Estimated by a model fitted to DFT

formula  functional  remark  result
Nb (110) [Im-3m] on Ca3GeO (011) [Imma]  estimated r2SCAN+rVV10  this method failed a lab check: work of separation  ideal work of separation (W_sep) 2.34 J/m²
Ta2B (211) [I4/mcm] on CrB4 (001) [Pnnm]  estimated r2SCAN+rVV10  -  ideal work of separation (W_sep) 4.9 J/m²
Zr (0001) [P63/mmc] on YSe (100) [Fm-3m]  estimated r2SCAN+rVV10  -  ideal work of separation (W_sep) 1.86 J/m²
NbN (100) [Fm-3m] on MnPt (001) [P4/mmm]  estimated r2SCAN+rVV10  -  ideal work of separation (W_sep) 2.75 J/m²
Fd-3m Bi2Ru2O7(110) on Fm-3m ScB12(110)  estimated r2SCAN+rVV10  -  ideal work of separation (W_sep) 3.56 J/m²
Ru(0001) on Al-ended V2AlC(0001) (211 MAX structure)  estimated r2SCAN+rVV10  this method has passed no lab check, and failed one on pairs that react  separation work 4.79 J/m²
P-6m2 TaN(10-11) on Pm-3m HoRh(110)  estimated r2SCAN+rVV10  -  ideal work of separation (W_sep) 3.5 J/m²
YSi (010) [Cmcm] on Cu6Sn5 (110) [C2/c]  estimated r2SCAN+rVV10  -  ideal work of separation (W_sep) 2.18 J/m²
PtSi (101) [Pnma] on TiSb2 (101) [I4/mcm]  estimated r2SCAN+rVV10  -  ideal work of separation (W_sep) 1.97 J/m²
Fe2B (001) [I4/mcm] on BiOF (001) [P4/nmm]  estimated r2SCAN+rVV10  this method failed a lab check: work of separation  ideal work of separation (W_sep) 1.18 J/m²
K2S3 (100) [Cmc21] on AlInAs2 (100) [P-4m2] [zincblende (110)]  estimated r2SCAN+rVV10  -  ideal work of separation (W_sep) 0.88 J/m²
Pt2Si (101) [I4/mmm] on PtCoO2 (01-12) [R-3m]  estimated r2SCAN+rVV10  -  ideal work of separation (W_sep) 1.76 J/m²
Ccce AuSn4(001) on I4/mmm WSi2(101)  estimated r2SCAN+rVV10  -  ideal work of separation (W_sep) 1.46 J/m²
ScSe (100) [Fm-3m] on Co2FeAl (110) [Fm-3m]  estimated r2SCAN+rVV10  -  ideal work of separation (W_sep) 2.27 J/m²
Co (100) [Fm-3m] on Pb (111) [Fm-3m]  estimated r2SCAN+rVV10  -  ideal work of separation (W_sep) 2.56 J/m²
Pm-3m Sc3InN(110) on Fm-3m Au(111)  estimated r2SCAN+rVV10  -  ideal work of separation (W_sep) 2.9 J/m²